Predictions of a model fitted to DFT for possibly hypothetical materials (not first-principles results):

ML-DFT-r2SCAN run on Ca dissolved in Al at 500 K finished: free energy of segregation to grain boundaries = -1.11 eV
ML-DFT-r2SCAN run on LaCuOI2 (P21/m, #11) finished: mean electron effective mass = 1.43 m_e
ML-r²SCAN with HSE06 band edges run on Ba6Al2P3N3 (Pnma, #62), oxygen on the phosphorus site (O_P) (remark: further charges may be stable) finished: transition level above valence band (+1/0) = 1.41 eV
ML-DFT-r2SCAN run on SrPd4Al6 (P-6m2) finished: plasma frequency = 5.10 eV
ML-r²SCAN with HSE06 band edges run on wurtzite-stannite copper zinc tin sulphide, antimony on the tin site (Sb_Sn) (remark: further charges may be stable) finished: transition level above valence band (0/-1) = 0.90 eV
ML-DFT-r2SCAN run on AgAuSbTe3(001) surface (P21/m, #11) finished: adsorption energy of H by r2SCAN = 0.28 eV
ML-r²SCAN+rVV10 run on CuZn4O5 (copper zinc oxide) (P3m1, #156), (11-20) surface plane finished: ionization energy = 5.56 eV
ML-DFT-HSE06 run on Hf2SeO7 (Pmn21), interstitial H (remark: further charges may be stable) finished: transition level above valence band (0/-1) = 2.73 eV